formula & space group & theory & result \\
\hline
Fe₃(PO₄)₂ & P2₁/c & ML-r2SCAN+U and HSE06 & high-frequency relative permittivity 3.01 \\
Fr₂Ga₅Ag₃Te₁₀ & P2₁ & ML-r2SCAN and r2SCAN+rVV10 & high-frequency relative permittivity 8.1 \\
La₃Ti₂TaO₁₁ & Pmc2₁ & ML-r2SCAN & high-frequency dielectric constant ε∞ (r2SCAN) 5.03 \\
Na₂ZnSi₂O₆ & Fdd2 & ML-r2SCAN & high-frequency relative permittivity 2.50 \\
Li4MnV3(PO4)4 & Pm & ML-HSE06 & high-frequency relative permittivity 2.90 \\
Ba₅SrVTe₆Se₂ & C2/m & ML-HSE06 & high-frequency relative permittivity 5.79 \\
LiRaYS₃ & Cmcm & ML-r2SCAN & high-frequency dielectric constant ε∞ (r2SCAN) 4.93 \\
K2CdGeTe4 & I-42m & ML-HSEsol & high-frequency relative permittivity 6.69 \\
AlIn₂Ga₃Te₆O₃ & Fmm2 & ML-r2SCAN & high-frequency dielectric constant ε∞ (r2SCAN) 7.63 \\
CsCuSi₁₄C₁₄ & P4₂/mmc & ML-r2SCAN & high-frequency dielectric constant ε∞ (r2SCAN) 6.64 \\
BaSrMgSbN & Cmc2₁ & ML-r2SCAN and r2SCAN+rVV10 & high-frequency relative permittivity 8.0 \\
MgTiN₂ & Pna2₁ & ML-r2SCAN & high-frequency dielectric constant ε∞ (r2SCAN) 6.06 \\